This document contains no calculations or measurements, only machine-learned estimates of what each named method would give. Some random noise has been added.

With exchange and correlation described by ML-estimated r2SCAN+rVV10, the impurity-modified work of separation for silver(111)/Hf-terminated hafnium diboride (0001) (aluminium diboride type) with an amount of boron equivalent to 0.89 ML between film and substrate (remark: this method has passed no lab check, and failed one on pairs that react) is 2.49 J/m2.
Turning to a N–In defect pair (N_i–In_Ge) in α-Ge, the ML-estimated hybrid DFT (HSE06) binding energy (positive if bound) for neutral defects amounts to 1.0 eV.
For reference, the ML-estimated hybrid DFT (HSE06) defect-defect binding energy for an adsorbed aluminum atom and a single chlorine adatom in adjacent positions in the monolayer molybdenum ditelluride lattice (remark: all defects neutral) is about 2.2 eV.
Modelling carbon occupying one Si site at the interface of silicon(100) with an overlayer of YGe (remark: an idealized interface) with ML-estimated DFT (r2SCAN), one finds that the bulk-to-interface transfer energy (dopant energy at the best interface site minus that in the semiconductor) is -0.7 eV.
As for an overlayer of tungsten(110) on Hf-terminated strontium hafnate (101) (orthorhombic perovskite type) with 1.5 phosphorus atoms per square nanometre at the buried interface (remark: this method failed a lab check: a work of adhesion's change between two substrates), the work of adhesion (energy per area to part the interface into relaxed surfaces, leaving the impurity where the energy is lower) with ML-estimated r2SCAN+rVV10 comes out at 1.77 J/m2.
For zinc at an interstitial site at the interface of palladium on SiGe(110) (remark: an idealized interface), ML-estimated DFT (r2SCAN) gives the bulk-to-interface segregation energy as -2.8 eV.
